A machine-learned model estimated all of the following values to approximate the stated functional; they are not calculations or measurements. Some random noise has been added.

Result for an extra Ag atom between lattice sites sitting between the Bi (arsenic type) film and the Si(111) surface (remark: an idealized interface), surrogate r2SCAN level, best-site segregation energy (interface minus semiconductor interior): about -2.4 eV.
Surrogate r2SCAN segregation energy (best interface site versus semiconductor bulk, negative values favour pile-up) for the LaGa2/Si(110) heterointerface hosting the N_i defect (remark: an idealized interface): -3.2 eV.
At the surrogate r2SCAN level, the segregation energy (energy change on moving the dopant from inside the semiconductor to its most stable interface site) for a single Se atom replacing Ge at the plane of contact between Nb (bcc) and Ge(111) (remark: an idealized interface) is about -3.1 eV.
The surrogate r2SCAN result for the interface segregation energy of a single Ni interstitial at the SiGe(001) face beneath a layer of Au (fcc) (remark: an idealized interface) is about -0.6 eV.
The surrogate r2SCAN result for the interfacial segregation energy of an extra Fe atom between lattice sites at the plane of contact between RhBi (relaxed from COD 9008914) and Si(001) (remark: an idealized interface) is -2.0 eV.
For reference, the surrogate r2SCAN segregation energy per dopant atom for Se at a site normally held by Ge at the Ge(001) face beneath a layer of Mo3Si (A15) (remark: an idealized interface) is about -2.59 eV.
Using surrogate r2SCAN, we find that the interfacial segregation energy for substitutional Mg at the interface that Si(001) forms with Rh (fcc) (remark: an idealized interface) is -2.4 eV.
The surrogate r2SCAN functional places the interface segregation energy for Ga substituting for Si at the plane of contact between IrSi (MnP type) and Si(110) (remark: an idealized interface) at about -1.3 eV.
Property: solute segregation energy (energy with the dopant at its preferred interface site less that with it in the semiconductor); system: interstitial Sc at the interface between amorphous In0.9P0.1O1.6 and Si(001) (remark: an idealized interface; a learned potential made the glass); surrogate r2SCAN value: -6.22 eV.
System: Bi on the Si sublattice at the interface between La and Si(111) (remark: an idealized interface); functional: surrogate r2SCAN; bulk-to-interface transfer energy (dopant energy at the best interface site minus that in the semiconductor): -0.64 eV.
System: an interface between YSe and SiGe(001) containing a substitutional Sn atom (remark: an idealized interface); functional: surrogate r2SCAN; best-site segregation energy (interface minus semiconductor interior): 0.46 eV.
With surrogate r2SCAN, the minimum segregation energy (interface minus semiconductor interior, at the most favourable site) for the Ta_i defect at the interface of CaGe (CrB type) on Si(110) (remark: an idealized interface) is -1.4 eV.
For B at a site normally held by Si at the interface of Si(001) with an overlayer of LaGe (remark: an idealized interface), the segregation energy (negative when the best interface site is more stable than a site inside the semiconductor) expected from surrogate r2SCAN is -0.62 eV.
